Machine-learning estimates, not calculations

Calculations on SrPd5(10-10) covered by Ti2O(01-11) with surrogate r²SCAN+rVV10 yield an ideal work of separation of 4.12 J m-2.
Calculations on P63/mmc La(0001) on P6422 TaSi2(10-10) with surrogate r²SCAN+rVV10 yield an ideal work of separation of 3 J m-2.
Calculations on the Pt(111)/rock salt-structured VN(110) interface with surrogate r²SCAN+rVV10 (remark: this method has passed no lab check, and failed one on pairs that react) yield an ideal work of separation of 3.41 J m-2.
With surrogate r²SCAN+rVV10, we obtain for ThOTe(001) covered by Cu2CdGeSe4(001) an ideal work of separation of 0.49 J m-2.
With surrogate r²SCAN+rVV10, we obtain for ZnSnP2(100) covered by Ag(100) (remark: this method failed a lab check: work of separation) an ideal work of separation of 1.22 J m-2.
With surrogate r²SCAN+rVV10, we obtain for Pm-3n V3Sb(110) on I4/mcm Fe2B(101) an ideal work of separation of 5.7 J m-2.
With surrogate r²SCAN+rVV10, we obtain for P6/mmm NdGa2(10-11) on R-3m SrSn2As2(0001) an ideal work of separation of 1.03 J m-2.
Calculations on As2Se3(010) covered by Cr(100) with surrogate r²SCAN+rVV10 (remark: this method failed a lab check: work of separation) yield an ideal work of separation of 2.56 J m-2.
With surrogate r²SCAN+rVV10, we obtain for NiAs(10-11) covered by Ru(10-10) an ideal work of separation of 3.8 J m-2.
With surrogate r²SCAN+rVV10, we obtain for Ni2Si(001) covered by NbGa3(001) an ideal work of separation of 3.29 J m-2.
With surrogate r²SCAN+rVV10, we obtain for Ti3B4(001) covered by YB12(110) an ideal work of separation of 4.83 J m-2.
With surrogate r²SCAN+rVV10, we obtain for Fm-3m Cu(111) on P4/mmm MnPt(110) an ideal work of separation of 3.33 J m-2.
Calculations on I4/mmm VNi3(001) on R-3c AlF3(01-12) with surrogate r²SCAN+rVV10 (remark: this method failed a lab check: work of separation) yield an ideal work of separation of 0.76 J m-2.
With surrogate r²SCAN+rVV10, we obtain for NdB6(111) covered by PtIn2(111) an ideal work of separation of 1.14 J m-2.
Calculations on ZrS(001) covered by Al(111) with surrogate r²SCAN+rVV10 yield an ideal work of separation of 0.66 J m-2.
Calculations on SrCN2(01-12) covered by rhombohedral LaAlO3(11-20) with surrogate r²SCAN+rVV10 yield an ideal work of separation of 1.28 J m-2.
With surrogate r²SCAN+rVV10, we obtain for BaO2(001) covered by Pd7Se2(001) (remark: this method failed a lab check: work of separation) an ideal work of separation of 0.73 J m-2.
With surrogate r²SCAN+rVV10, we obtain for Nb3Ge(100) covered by YNi2(110) an ideal work of separation of 3.97 J m-2.
Calculations on TaN(11-20) (P-62m) covered by La2BiO2(103) with surrogate r²SCAN+rVV10 yield an ideal work of separation of 1.45 J m-2.
Calculations on cubic C(111) covered by PbTe(100) with surrogate r²SCAN+rVV10 yield an ideal work of separation of 2.03 J m-2.
With surrogate r²SCAN+rVV10, we obtain for I4/mmm MoSi2(001) on P63/mmc Hf(10-11) an ideal work of separation of 4.19 J m-2.
Calculations on LiCoO2(0001) covered by MnAl(001) with surrogate r²SCAN+rVV10 (remark: this method failed a lab check: work of separation) yield an ideal work of separation of 1.48 J m-2.
With surrogate r²SCAN+rVV10, we obtain for SrZnF4(001) covered by AlGaAs2(100) [zincblende (110)] an ideal work of separation of 1.21 J m-2.
Calculations on P63/mmc Co(10-11) on R-3m RbLuO2(0001) with surrogate r²SCAN+rVV10 (remark: this method failed a lab check: work of separation) yield an ideal work of separation of 0.59 J m-2.
With surrogate r²SCAN+rVV10, we obtain for Mg(10-10) covered by Ni3S2(10-11) an ideal work of separation of 1.42 J m-2.
With surrogate r²SCAN+rVV10, we obtain for LaLuO3(001) covered by Ta2Si(101) (remark: this method failed a lab check: work of separation) an ideal work of separation of 2.23 J m-2.
With surrogate r²SCAN+rVV10, we obtain for Nb(100) covered by YH2(111) an ideal work of separation of 2.37 J m-2.
Calculations on Rb2ZnCl4(001) covered by NbIr(101) with surrogate r²SCAN+rVV10 (remark: this method failed a lab check: work of separation) yield an ideal work of separation of 0.67 J m-2.
Calculations on BaI2(100) covered by MgB2(0001) with surrogate r²SCAN+rVV10 (remark: this method failed a lab check: work of separation) yield an ideal work of separation of 0.52 J m-2.
Calculations on NdSb(100) covered by ScSe(100) with surrogate r²SCAN+rVV10 yield an ideal work of separation of 0.81 J m-2.
Calculations on V3B4(110) covered by TiRu(100) with surrogate r²SCAN+rVV10 yield an ideal work of separation of 4.98 J m-2.
With surrogate r²SCAN+rVV10, we obtain for YNiBi(110) covered by HgI2(001) an ideal work of separation of 1.38 J m-2.